Estimates from a network trained on simulations for known or invented materials (not simulated directly):

We ran ML-HSE06 on Nb_Zr in BrNZr (#166) (remark: further charges may be stable) and found that its (1+/0) donor level above the valence band is 2.11 eV.

We ran ML-r2SCAN with HSE06 band edges on Li_Zn in spinel Al2S4Zn (remark: further charges may be stable) and found that its (1+/0) donor level above the valence band is 0.32 eV.

We ran ML-DD-RSH-CAM on Si_Ga in GaO3Y (#62) (remark: further charges may be stable) and found that its (1+/0) donor level above the valence band is 7.02 eV.

When Fe_Nb in AlNbO4 (#13) is calculated with ML-r2SCAN with HSE06 band edges (remark: further charges may be stable), the (1+/0) donor level above the valence band is 1.02 eV.

When Sn_In in GaInS3 (#36) is calculated with ML-r2SCAN+rVV10 with HSE06 band edges (remark: further charges may be stable), the (1+/0) donor level above the valence band is 2.01 eV.

When Fe_Ge in Ge3MgS4 (#215) is calculated with ML-HSE06 (remark: further charges may be stable), the (1+/0) donor level above the valence band is 0.01 eV.

When Sn_In in HgIn4P4S (#160) is calculated with ML-DD-RSH-CAM (remark: further charges may be stable), the (1+/0) donor level above the valence band is 1.28 eV.

We ran ML-HSE06 on Se_i in ordered P2Te1.5Se1.5 (#8) (remark: further charges may be stable) and found that its (1+/0) donor level above the valence band is 0.29 eV.

When substitutional terbium on the copper site in CuSi2P3 (Cc, monoclinic) is calculated with ML-r2SCAN with HSE06 band edges (remark: further charges may be stable; 4f levels left out), the (1+/0) donor level above the valence band is 0.86 eV.

When S on F's site in LaTaOF6 (P21) is calculated with ML-r2SCAN with HSE06 band edges (remark: further charges may be stable), the (1+/0) donor level above the valence band is 3.53 eV.

When Nb_Ti in O4Sr2Ti (#62) is calculated with ML-r2SCAN with HSE06 band edges (remark: further charges may be stable), the (1+/0) donor level above the valence band is 4.67 eV.

We ran ML-r2SCAN with HSE06 band edges on Pa_O in O8Pa2Te (#12) (remark: further charges may be stable) and found that its (1+/0) donor level above the valence band is 2.98 eV.

When Ta_Cd in ordered Hg0.5Cd0.5S (#31) is calculated with ML-r2SCAN+rVV10 with HSE06 band edges (remark: further charges may be stable), the (1+/0) donor level above the valence band is 1.25 eV.

We ran ML-HSE06 on Nb on Ti's site in BaTi5O11 (P21/c) (remark: further charges may be stable) and found that its (1+/0) donor level above the valence band is 3.85 eV.

When Co_In in InKSTe (#9) is calculated with ML-r2SCAN+rVV10 with HSE06 band edges (remark: further charges may be stable), the (1+/0) donor level above the valence band is 0.21 eV.

When Cu_Te in IrSbTe (#198) is calculated with ML-r2SCAN with HSE06 band edges (remark: further charges may be stable), the (1+/0) donor level above the valence band is 0.31 eV.

When P_S in CsS3Sn (#2) is calculated with ML-HSE06 (remark: further charges may be stable), the (1+/0) donor level above the valence band is 1.33 eV.

We ran ML-r2SCAN with HSE06 band edges on Sb_Al in ordered Ga0.5Al0.5Sb (#122) (remark: further charges may be stable) and found that its (1+/0) donor level above the valence band is 0.85 eV.

We ran ML-r2SCAN with HSE06 band edges on Ga_Hf in Hf3N2O3 (#8) (remark: further charges may be stable) and found that its (1+/0) donor level above the valence band is 0.49 eV.

We ran ML-r2SCAN with HSE06 band edges on N_Mg in MgN2Si (#122) (remark: further charges may be stable) and found that its (1+/0) donor level above the valence band is 1.84 eV.

We ran ML-HSE06 on Ca_i in As2BaCa2 (#164) (remark: further charges may be stable) and found that its (1+/0) donor level above the valence band is 2.08 eV.

We ran ML-HSE06 on S_Cd in ordered Zn0.5625Cd0.1875Hg0.25S (#5) (remark: further charges may be stable) and found that its (1+/0) donor level above the valence band is 0.71 eV.

When O_N in CrN3Sr2 (#2) is calculated with ML-r2SCAN with HSE06 band edges (remark: further charges may be stable), the (1+/0) donor level above the valence band is 1.17 eV.

When O on F's site in AlF3 (Cmcm) is calculated with ML-r2SCAN with HSE06 band edges (remark: further charges may be stable), the (1+/0) donor level above the valence band is 1.96 eV.

We ran ML-HSE06 on Te_As in AgAsIn2Te2 (#119) (remark: further charges may be stable) and found that its (1+/0) donor level above the valence band is 0.51 eV.

We ran ML-HSE06 on Li on Cd's site in CdZnS2 (P-4m2) (remark: further charges may be stable) and found that its (1+/0) donor level above the valence band is 0.15 eV.

When Al_Zn in ordered ZnTe0.5Se0.5 (#115) is calculated with ML-r2SCAN+rVV10 with HSE06 band edges (remark: further charges may be stable), the (1+/0) donor level above the valence band is 1.96 eV.

We ran ML-DD-RSH-CAM on Zn on Te's site in MgZn4Te5 (I-4m2) (remark: further charges may be stable) and found that its (1+/0) donor level above the valence band is 1.32 eV.

When V_S in Mg(SCN)2·4H2O (#14) is calculated with ML-DD-RSH-CAM (remark: further charges may be stable), the (1+/0) donor level above the valence band is 2.47 eV.

We ran ML-r2SCAN+rVV10 with HSE06 band edges on O on P's site in BaP3 (C2/m) (remark: further charges may be stable) and found that its (1+/0) donor level above the valence band is 0.40 eV.

When H_i in S3Sr (#113) is calculated with ML-r2SCAN with HSE06 band edges (remark: further charges may be stable), the (1+/0) donor level above the valence band is 0.98 eV.

When Si_B in BGa7N8 (#8) is calculated with ML-HSE06 (remark: further charges may be stable), the (1+/0) donor level above the valence band is 3.36 eV.